Values estimated by a neural network for materials that may not exist (not calculations)

Calculations on amorphous tantalum lanthanum oxide (La/(Ta+La) = 0.18) with ML-r2SCAN with HSE06's shift (remark: a learned potential made the glass; this method failed a lab check) yield an estimated optical gap E_opt from Tauc extrapolation of 4.76 eV. With ML-DFT (r2SCAN), we obtain for Au5Ag4Zn (P4/mmm, No. 123) a bare plasma frequency ωpl of 8.02 eV. Calculations on amorphous boron scandium oxide (B0.56Sc0.44O1.5) with ML-DFT (r2SCAN) (remark: a learned potential made the glass) yield a static dielectric constant ε0 of 9.9. With ML-DFT (r2SCAN), we obtain for a neutral Ru vacancy in YRu2Si2 (P4/nmm) (Ru-rich) an energy of formation of 1.74 eV. With ML-r2SCAN+rVV10, we obtain for the 1L SnS2/PtTe2 interface a work per unit area to rigidly separate the interface of 0.26 J/m^2. With ML-r2SCAN+rVV10, we obtain for amorphous Hf52La28Ti20 oxide (remark: a learned potential made the glass) an E-modulus of 117 GPa. Calculations on VIr (Pmma, No. 51) with ML-PBEsol with spin–orbit coupling yield a bulk resistivity at room temperature of 36.0 μΩ-cm. With ML-DFT (r2SCAN), we obtain for a neutral V_As center in Ce3Pr2Zn9As13 (P-1, No. 2) (As-rich) an energy of formation of 1.53 eV.